Estimates from a network trained on simulations for possibly hypothetical materials (not first-principles results).

ML-r2SCANh gives Lu₄Ti₃O₁₂ (Ibam) (remark: without LO-TO splitting) a maximum zone-center phonon frequency (no LO-TO splitting) of 812 cm-1.

ML-r2SCAN+rVV10 predicts that MnSn₂O₃ (Pcca) (remark: without LO-TO splitting) has a maximum zone-center phonon frequency (no LO-TO splitting) of 592 cm-1.

ML-r2SCAN+rVV10 predicts that MgIn₄P₄Te (I4̄2m) (remark: without LO-TO splitting) has a maximum zone-center phonon frequency (no LO-TO splitting) of 360 cm-1.

ML-DFT-r2SCAN gives CH6ClNO (Pbcm) (remark: without LO-TO splitting) a maximum zone-center phonon frequency (no LO-TO splitting) of 3680 cm-1.

ML-r2SCANh predicts that langasite-type Ca₃Ga₃TaSi₂O₁₄ (remark: without LO-TO splitting) has a maximum zone-center phonon frequency (no LO-TO splitting) of 1003 cm-1.

ML-DFT-r2SCAN predicts that K₂Mg₂SeS₂ (Cm) (remark: without LO-TO splitting) has a maximum zone-center phonon frequency (no LO-TO splitting) of 380 cm-1.

ML-DFT-r2SCAN gives Cu₂GaAlO₄ (P3̄m1) (remark: without LO-TO splitting) a maximum zone-center phonon frequency (no LO-TO splitting) of 807 cm-1.

ML-DFT-r2SCAN predicts that Sr3Y2UN6 (C2/m) (remark: without LO-TO splitting) has a maximum zone-center phonon frequency (no LO-TO splitting) of 605 cm-1.

ML-DFT-HSE06 gives MgBe2Ga2N4 (P21/c) (remark: without LO-TO splitting) a maximum zone-center phonon frequency (no LO-TO splitting) of 892 cm-1.

ML-DFT-r2SCAN gives LiCrCuW2O9 (R3) (remark: without LO-TO splitting) a maximum zone-center phonon frequency (no LO-TO splitting) of 900 cm-1.

ML-r2SCAN+U predicts that CeMg₂Zr₄I₁₂F₁₁ (P1) (remark: without LO-TO splitting) has a maximum zone-center phonon frequency (no LO-TO splitting) of 555 cm-1.

ML-DFT-r2SCAN predicts that SrBe₄O₅ (Cmm2) (remark: without LO-TO splitting) has a maximum zone-center phonon frequency (no LO-TO splitting) of 1003 cm-1.